Surrogate-model predictions

Calculations on Zn at a site normally held by Ga next to one Re atom in place of a host Ga atom in wurtzite GaN (P63mc) with ML-predicted HSE06 (remark: shallow levels aren't counted) yield a transition level above valence band (+1/0) of 2.04 eV.
Calculations on the nearest-neighbour pair of substitutional Hf on the Zn site and the V_Zn defect in wurtzite ZnO (P63mc) with ML-estimated HSE06 (remark: shallow levels aren't counted) yield a E(+1/0) − E_VBM of 0.4 eV.